Estimated by a model fitted to DFT

[ML-predicted HSE06] 4H-SiC, antimony atom occupying a silicon lattice site adjacent to the manganese interstitial (Sb(Si)–Mnᵢ) (remark: shallow levels aren't counted): E_c − ε(3+/2+) = 2.68 eV
[ML-HSE06] polar orthorhombic HfO₂ (space group Pca2₁), indium atom occupying a hafnium lattice site adjacent to a lutetium atom occupying a hafnium lattice site (In(Hf)–Lu(Hf)) (remark: shallow levels aren't counted): ε(0/2−) − E_v = 1.07 eV
[ML-HSE06] cubic diamond (C), Mn on C's site next to Sn on C's site (remark: shallow levels aren't counted): ε(2+/+) − E_v = 0.84 eV
[ML-predicted HSE06] LaAlO3 (space group R-3c), Br migration by the interstitial mechanism, rhombohedral, charge -1: migration barrier = 1.17 eV
[ML-r2SCAN] gallium phosphide (GaP), migration of the manganese interstitial, +1 charge state: migration barrier = 0.51 eV
[surrogate HSE06] aluminum nitride (AlN), lanthanum atom occupying an aluminum lattice site adjacent to a magnesium atom occupying an aluminum lattice site (La(Al)–Mg(Al)): E_bind (La(Al)• + Mg(Al)× -> (La(Al)–Mg(Al))•, positive means attraction) = 0.52 eV
[ML-predicted HSE06] cadmium telluride (CdTe), arsenic atom occupying a tellurium lattice site adjacent to an iodine atom occupying a tellurium lattice site (As(Te)–I(Te)): E_bind (Fermi energy at the conduction band edge, positive means attraction) = 0.37 eV
[ML-predicted HSE06] aluminum oxide (Al₂O₃) (space group R3̄c), migration of the carbon interstitial, corundum, neutral: migration barrier = 2.59 eV